# A fitted model's guesses for possibly hypothetical materials

[ML-r²SCAN] Y₂AuN [No. 63], neutral N vacancy, N-rich: E_form = 3.82 eV
[ML-r²SCAN] Y₂Zn₃Mo₃Rh₃ [No. 38], neutral Mo vacancy, Mo-rich: E_form = 1.63 eV
[ML-r²SCAN] Mg₃Mo₂Ga₁₈ [No. 227], neutral Ga vacancy, Ga-rich: E_form = 0.37 eV
[ML-r²SCAN] Nb3SnC [Cmcm], neutral C vacancy, C-rich: E_form = 2.04 eV
[ML-r²SCAN+rVV10] AmZn3As3 [P63/mmc], neutral As vacancy, As-rich: E_form = 1.93 eV
[ML-r²SCAN+rVV10] Al4AsSe3 [I4/mmm], neutral Se vacancy, Se-rich: E_form = 2.46 eV
[ML-r²SCAN] BaNb8O14 [Pbam], neutral O vacancy, O-rich: E_form = 5.17 eV
[ML-r²SCAN] GeTeS [No. 24], neutral Te vacancy, Te-rich: E_form = 0.98 eV
[ML-r²SCAN] ZrCu₄P [No. 216], neutral Zr vacancy, Zr-rich: E_form = 0.16 eV
[ML-r²SCAN] NaGaSnO₄ [No. 62], neutral Na vacancy, Na-rich: E_form = 4.77 eV
[ML-r²SCAN] CdSe₂ [No. 205], neutral Cd vacancy, Cd-rich: E_form = 1.95 eV
[ML-r²SCAN] Zn₄As₆N₁₂S [No. 217], neutral Zn vacancy, Zn-rich: E_form = 5.36 eV
[ML-r²SCAN+rVV10] LiAuCl4 [C2/c], neutral Cl vacancy, Cl-rich: E_form = 1.66 eV
[ML-r²SCAN] Th₃Rh₂B₄ [No. 12], neutral Th vacancy, Th-rich: E_form = 3.55 eV
[ML-r²SCAN] Sc₃Ni₃As₄Os₄Rh [No. 5], neutral Sc vacancy, Sc-rich: E_form = 3.61 eV
[ML-r²SCAN] Rb₂Si₃O₇ [No. 194], neutral O vacancy, O-rich: E_form = 6.18 eV
[ML-r²SCAN] Cu₃Ir₄O₁₂ [No. 204], neutral Cu vacancy, Cu-rich: E_form = 2.44 eV
[ML-r²SCAN+rVV10] KHgTe₂ [No. 129], neutral Hg vacancy, Hg-rich: E_form = 1.00 eV
[ML-r²SCAN+rVV10] Cs₂SiTeS₂ [No. 36], neutral Cs vacancy, Cs-rich: E_form = 3.67 eV
[ML-r²SCAN] Ag₃AuZn [No. 12], neutral Au vacancy, Au-rich: E_form = 0.80 eV
[ML-r²SCAN+rVV10] CsBa₇Bi₃Te₃ [No. 146], neutral Te vacancy, Te-rich: E_form = 4.56 eV
[ML-r²SCAN] Ti4RhCu [Cmmm], neutral Cu vacancy, Cu-rich: E_form = 1.33 eV
[ML-r²SCAN+rVV10] LaGa7Sb8 [F-43m], neutral Sb vacancy, Sb-rich: E_form = 2.23 eV
[ML-r²SCAN] K₃TbSi₂O₇ [No. 193], neutral O vacancy, O-rich: E_form = 6.18 eV